Estimated by a model fitted to DFT

We ran ML-estimated HSE on C on As's site next to interstitial N in zinc-blende GaAs in F-43m (remark: shallow levels aren't counted) and found that its (0/-) defect level above the top of the valence band is 0.86 eV.
When a Ta–Zn defect pair (Ta_{Zr}–Zn_{Zr}) in m-ZrO₂ is calculated with estimated HSE (remark: shallow levels aren't counted), the (+/0) defect level above the top of the valence band is 1 eV.
When Co migration by the interstitial mechanism in TiO2 in I41/amd (anatase, charge 0) is calculated with ML-estimated HSE, the migration barrier is 0.68 eV.
We ran surrogate HSE on a Si–Si defect pair (Si_{In}–Si_{O}) in bixbyite In₂O₃ (remark: shallow levels aren't counted) and found that its (7+/5+) defect level above the top of the valence band is 0.88 eV.
When a F–Zr defect pair (F_{S}–Zr_{Mo}) in 2H-MoS₂ in P6₃/mmc is calculated with ML-predicted HSE, the binding energy for F_{S}⁺ + Zr_{Mo}²⁻ → (F_{S}-Zr_{Mo})⁻ (positive means attraction) is 1.56 eV.
We ran ML-predicted HSE on an Al–Ni defect pair (Al_{B}–Ni_{B}) in h-BN in P6₃/mmc (remark: shallow levels aren't counted) and found that its (-/2-) defect level above the top of the valence band is 4.42 eV.
We ran ML-predicted HSE on a Nb–Mn defect pair (Nb_{Hf}–Mnᵢ) in baddeleyite-type HfO₂ (remark: shallow levels aren't counted) and found that its (3+/2+) defect level above the top of the valence band is 2.4 eV.
We ran ML-predicted HSE on a B–Ga defect pair (B_{C}–Ga_{Si}) in 3C-SiC in F4̄3m and found that its binding energy for B_{C}⁻ + Ga_{Si}⁻ → (B_{C}-Ga_{Si})²⁻ (positive means attraction) is -0.85 eV.
We ran ML-estimated HSE on a Cl–Ni defect pair (Clᵢ–Niᵢ) in cubic diamond (C) (remark: shallow levels aren't counted) and found that its (0/-) defect level below the bottom of the conduction band is 0.89 eV.
We ran estimated HSE on a Ga–Cr defect pair (Ga_{Si}–Crᵢ) in quartz (SiO₂) in P3₂21 and found that its binding energy for Ga_{Si}⁻ + Crᵢ²⁺ → (Ga_{Si}-Crᵢ)⁺ (positive means attraction) is 3.03 eV.
We ran surrogate HSE on B on In's site next to a vacancy of P in zinc-blende InP in F-43m (remark: shallow levels aren't counted) and found that its (3+/+) defect level above the top of the valence band is 0.37 eV.
When Zr migration by the vacancy mechanism in GaN in P63mc (wurtzite, on Ga's site, paired with a vacancy of Ga, charge -2) is calculated with ML-estimated HSE, the migration barrier is 2.46 eV.
When a W–H defect pair (W_{Al}–Hᵢ) in α-Al₂O₃ in R3̄c is calculated with ML-estimated HSE, the binding energy for W_{Al}³⁺ + Hᵢ⁺ → (W_{Al}-Hᵢ)⁴⁺ (positive means attraction) is -1.2 eV.
When interstitial Ni neighboring interstitial vanadium in hexagonal La₂O₃ is calculated with ML-predicted HSE (remark: shallow levels aren't counted), the (3+/2+) defect level above the top of the valence band is 2.74 eV.
We ran ML-estimated HSE on an Al–Li defect pair (Alᵢ–Liᵢ) in zincblende AlAs and found that its binding energy for Alᵢ⁺ + Liᵢ⁺ → (Alᵢ-Liᵢ)²⁺ (positive means attraction) is -0.13 eV.
We ran estimated HSE on K on Hf's site next to W on Hf's site in HfZrO4 in Pc (an ordered alloy) and found that its binding energy for K_{Hf}³⁻ + W_{Hf}⁻ → (K_{Hf}-W_{Hf})⁴⁻ (positive means attraction) is -0.23 eV.
We ran surrogate HSE on As on O's site next to a vacancy of Mg in MgO in Fm-3m and found that its binding energy for As_{O}⁵⁺ + V_{Mg}⁰ → (As_{O}-V_{Mg})⁵⁺ (positive means attraction) is 6.08 eV.
When Ba on Sn's site next to a vacancy of O in alpha-SnO in P4/nmm is calculated with ML-estimated HSE, the binding energy for neutral pair from neutral constituents (positive means attraction) is 0.06 eV.
When a vacancy–O defect pair (V_{N}–Oᵢ) in β-Si₃N₄ is calculated with estimated HSE, the binding energy for V_{N}⁻ + Oᵢ²⁻ → (V_{N}-Oᵢ)³⁻ (positive means attraction) is 0.35 eV.
When P on Cu's site next to P on Cu's site in Cu2O in Pn-3m is calculated with ML-HSE, the binding energy for neutral pair from neutral constituents (positive means attraction) is 0.66 eV.
When interstitial F next to interstitial H in diamond cubic Si in Fd-3m is calculated with estimated HSE, the binding energy for Fᵢ⁺ + Hᵢ⁻ → (Fᵢ-Hᵢ)⁰ (positive means attraction) is 1.57 eV.
When a Ga–Hf defect pair (Ga_{O}–Hf_{Be}) in wurtzite BeO in P6₃mc is calculated with estimated HSE (remark: shallow levels aren't counted), the (3+/2+) defect level above the top of the valence band is 1.93 eV.
When C hopping between interstitial positions in wurtzite ZnO in P6₃mc (-2 charge state) is calculated with surrogate r²SCAN, the migration barrier is 1.4 eV.
We ran ML-estimated HSE on a B–Zn defect pair (B_{Si}–Zn_{Si}) in sinoite (Si₂N₂O) and found that its binding energy for B_{Si}⁰ + Zn_{Si}⁰ → (B_{Si}-Zn_{Si})⁰ (positive means attraction) is 1 eV.